Surrogate-model predictions for known or invented materials:

Within ML-r2SCAN with HSE06 band edges, a nickel interstitial in Mg2NiTa2O8 [P1] (in the growth that favours it most) (remark: further charges may be stable) is found to have an energy of defect formation with the Fermi level at the gap centre of 1.20 eV.

Within ML-r2SCAN+rVV10, PbFCl-type CaHBr(001) on a cubic SnTe(100) substrate (remark: this method failed a lab check) is found to have an interface separation energy of 0.26 J m-2.

Ti3Os2MoO [Fd-3m] was studied in ML-r²SCAN, where its estimated bandgap equals 0.00 eV.

Within ML-r²SCAN, BaCu2 [Fd-3m] (remark: without LO-TO splitting) is found to have a highest-frequency Γ mode without LO–TO splitting of 167 cm-1.